Estimated by a model fitted to DFT

ferroelectric orthorhombic HfO₂(100)/C-type Lu₂O₃(100) was studied in surrogate r2SCAN+rVV10, where its separation work equals 2.32 J/m². tetragonal Mn₂Au(110)/L12 CuAu₃(111) was studied in surrogate r2SCAN+rVV10, where its separation work equals 2.61 J/m². L21 Co₂MnGe(110)/tetragonal CrO₂(110) was studied in surrogate r2SCAN+rVV10, where its separation work equals 2.22 J/m². I4/mmm TiAl3(112) on P-3m1 CaMg2As2(0001) was studied in surrogate r2SCAN+rVV10 (remark: this method failed a lab check: work of separation), where its separation work equals 1.16 J/m². orthorhombic Zr₃AlN(001)/orthorhombic Cs₂S₃(110) was studied in surrogate r2SCAN+rVV10 (remark: this method failed a lab check: work of separation), where its separation work equals 1.58 J/m². Within surrogate r2SCAN+rVV10, orthorhombic MoP₂(111)/cubic NaCl(100) (remark: this method failed a lab check: work of separation) is found to have a separation work of 0.3 J/m². Within surrogate r2SCAN+rVV10, orthorhombic HfTe₅(010)/hexagonal PtSn(10-11) is found to have a separation work of 1.01 J/m². Within surrogate r2SCAN+rVV10, P213 ZrOS(110) on Cmce P(010) is found to have a separation work of 0.3 J/m². Within surrogate r2SCAN+rVV10, I4/mmm NbGa3(101) on P63/mmc Co(10-10) is found to have a separation work of 3.32 J/m². hexagonal V₂AlC(0001)/orthorhombic AgCuS(001) was studied in surrogate r2SCAN+rVV10 (remark: this method failed a lab check: work of separation), where its separation work equals 3.36 J/m². orthorhombic Ca₂Sn(100)/cubic RbBr(100) was studied in surrogate r2SCAN+rVV10, where its separation work equals 0.58 J/m². Within surrogate r2SCAN+rVV10, cubic Mo₃Ga(100)/ε-Cu₁₅Si₄(100) is found to have a separation work of 4.26 J/m².